These calculated values have been blurred a little, so none is exact

[approximate HSE06 hybrid DFT] m-HfO2, defect pair of Hf-site Si and interstitial F (remark: the host may rearrange around Si_Hf–F_i(0); Si_Hf–F_i can rearrange into a lower defect): E(1−/0) - E_VBM = 1.21 eV
[approximate HSE06 hybrid DFT] wurtzite GaN in P63mc, defect pair of Ga-site Al and interstitial Li: pairing energy (positive means attraction) for neutral pair from neutral constituents = -0.3 eV